Calculated results with some random noise added

* C (Fd-3m), +1 state of As interstitial, diamond-cubic, unpaired electrons: 2: approximate r2SCAN (remark: If the spin changes on the way, to 0 unpaired electrons, the barrier in r2SCAN could be as low as 7.98 eV; If the spin changes on the way, to 0 unpaired electrons, the barrier in HSE06 could be as low as 7.86 eV) kinetic barrier to long-range diffusion (in all three dimensions) 7.99 eV
* bixbyite Sc2O3, nearest-neighbour pair of the O monovacancy and a single H interstitial: approximate HSE06 (remark: at or just beyond a band edge in HSE06) transition level for -1/-2 relative to the VBM 5.86 eV
* orthorhombic NiSi, Ag on the Ni site paired with a Ni vacancy: approximate r2SCAN migration energy (in all three dimensions) 2.77 eV
* monoclinic HfO2 (P21/c), Nb_Hf substitution paired with a hydrogen atom at an interstitial site: approximate HSE06 binding energy (positive if they attract) (Nb_Hf(+1) + H_i(+1) → Nb_Hf–H_i(+2)) 0.27 eV
* HfZrO4 (Pc), Si_Hf-Ta_Hf pair, an ordered alloy: approximate HSE06 (remark: some electrons of Si_Hf–Ta_Hf(-2) may be the host's own; some electrons of Si_Hf(-2) may be the host's own) binding energy (attraction positive) for Si_Hf(-2) + Ta_Hf(0) → Si_Hf–Ta_Hf(-2) -0.32 eV
* α-quartz SiO2 (P3221), Hf on Si's site next to interstitial Cu: approximate HSE06 (remark: the host may rearrange around Hf_Si–Cu_i(-1)) depth of the +1/-1 level below the CBM 2.12 eV
* beta-Ga2O3 (C2/m), Be replacing a Ga atom next to F in place of one O atom: approximate HSE06 binding energy evaluated at mid-gap 1.27 eV
* LaAlO3 (R-3c), Au_i with charge -1, rhombohedral: approximate HSE06 long-range migration barrier (within the (1 -1 2) plane) 0.83 eV
* bixbyite In2O3 (Ia-3), C on O's site next to Zn on In's site: approximate HSE06 (remark: C_O–Zn_In(+5) may not be converged) transition level above valence band (+5/+3) 2.36 eV
* monoclinic ZrO2, Sr on the Zr site beside Cl substituting for O: approximate HSE06 binding energy associated with Cl_O(+1) + Sr_Zr(-2) → Cl_O–Sr_Zr(-1) 1.09 eV
* wurtzite GaN, Ge_Ga-O_N pair: approximate HSE06 ε(+2/0) referenced to the valence band edge 2.89 eV
* BN, +1 state of mobile interstitial Br, hexagonal: approximate HSE06 migration enthalpy (within the (0 0 1) plane) 0.4 eV
* antiferrodistortive SrTiO3, nearest-neighbor pair of a H atom at an interstitial site and a V_Sr vacancy: approximate HSE06 (remark: sensitive to the host's soft mode; the perfect host can distort, which the reference lacks) binding energy of the complex formed via v_Sr(-2) + H_i(+1) → v_Sr–H_i(-1) 0.84 eV
* ZrSiO4 (I41/amd), vacant Si site: approximate HSE06 (remark: v_Si(0) can rearrange into a lower defect; the host may rearrange around v_Si(0); the host may rearrange around v_Si(-1); v_Si can rearrange into a lower defect) 0/-1 charge-state transition energy above the VBM 2.24 eV
* 4H-SiC, nearest-neighbor pair of Ga at a Si site and Be on the Si site: approximate HSE06 energy gain upon Be_Si(-2) + Ga_Si(-1) → Be_Si–Ga_Si(-3) -0.74 eV
* bulk 2H-WSe2, Re atom occupying a W site next to a missing W atom: approximate HSE06 (remark: the donor level of Re_W is probably too deep) binding energy (positive if they attract) (between neutral defects) 1.16 eV
* MgO (Fm-3m), Sc on Mg's site next to a vacancy of Mg: approximate HSE06 +1/0 ionization level above the VBM 0.14 eV
* Al2O3 (R-3c), Co interstitial [+1], corundum, unpaired electrons: 2: approximate r2SCAN hopping barrier for long-range diffusion (within the (0 0 1) plane) 3.32 eV
* hexagonal La2O3, nearest-neighbour pair of the Al-on-La substitution and Zr occupying one La site: approximate HSE06 (remark: the host may rearrange around Al_La–Zr_La(+2)) ε(+2/+1) − E_V 0.38 eV
* ZnS, substitutional Ti on the Zn sublattice diffusing with a Zn vacancy with charge 0, zinc-blende: approximate HSE06 activation energy for migration (in all three dimensions) 1.2 eV
* Si3N4, +1 state of Li on interstitial sites, β-phase: approximate HSE06 rate-limiting migration barrier (along [0 0 1]) 0.31 eV
* CuAu-I ordered InGaAs2 (P-4m2), C replacing an As atom next to Si replacing an In atom, an ordered alloy: approximate HSE06 (remark: C_As–Si_In(0) can rearrange into a lower defect) neutral-state association energy 0.77 eV
* silicon, substitutional In on the Si site and S at a site normally held by Si side by side: approximate HSE06 binding energy (positive if they attract) (Fermi level at the valence band's top) 1.19 eV
* rhombohedral YOF, mobile interstitial Ga with charge +3: approximate r2SCAN (remark: In r2SCAN a form with the displaced host atom further from the guest, or the host further rearranged, lies up to 0.4 eV below the lowest compact form; In r2SCAN the search met a form with two or more host atoms on other elements' sites, 2.1 eV under the path's top) kinetic barrier to long-range diffusion (within the (0 0 1) plane) 2.44 eV
* crystalline InGaZnO4, with Ga and Zn ordered in rows, Al_Ga-F_O pair: approximate HSE06 energy released by the reaction Al_Ga(0) + F_O(+1) → Al_Ga–F_O(+1) -0.43 eV
* HfSiO4 (I41/amd), complex of a vacant hafnium site and the oxygen vacancy: approximate HSE06 (remark: the host may rearrange around v_Hf–v_O(+2)) binding energy (attraction positive) for v_Hf(0) + v_O(+2) → v_Hf–v_O(+2) 1.78 eV
* zinc-blende GaAs, Cu_Ga-Si_As complex: approximate HSE06 (remark: Cu_Ga–Si_As can rearrange into a lower defect) energy of the -1/-2 transition below the conduction band bottom 0.73 eV
* Au (Fm-3m), Au-site Pt with an adjacent Au vacancy, fcc: approximate r2SCAN migration barrier (in all three dimensions) 0.83 eV
* SiGe, ordered as zinc blende (the real alloy is random), vacancy on the Ge site: approximate HSE06 (remark: v_Ge(0) can rearrange into a lower defect; v_Ge(-1) can rearrange into a lower defect) ε(0/-1) − E_V 0.52 eV